Machine-learning estimates for possibly hypothetical materials:

## tetragonal Nb2GaSr4Ge3 (#115), pair of Ga_Ge and Ge_Ga antisite defects, charge: 0
ML-r2SCAN results
total energy change on exchanging the positions of two nearby atoms: 0.07 eV

## (111)-oriented orthorhombic Hf3Ga2Sb surface (#57)
ML-r2SCAN results
γ_surf: 1.51 J m⁻²

## Sr4Ca3Ti (P4/mmm)
ML-r2SCAN results
plasma energy ħω_p: 2.02 eV

## hexagonal Hf5Bi (#189)
ML-r2SCAN results
ΔHf: 0.00 eV per atom

## (110)-oriented monoclinic Bi2Te6P3Se3 surface (#14), from the bulk band edges
ML-HSE06 results
E_vac − E_VBM: 5.52 eV

## bcc V, lanthanum dissolved at low concentration
ML-r2SCAN results
E_sol relative to the pure solute element: 3.38 eV

## BeZn2N2 (P-3m1), Be vacancy
ML-r²SCAN with HSE06 band edges results
remark: further charges may be stable
(0/-1) acceptor level above the valence band: 0.14 eV

## RbTmSe2 (R-3m)
ML-r²SCAN and r²SCAN+rVV10 results
static relative permittivity: 10.9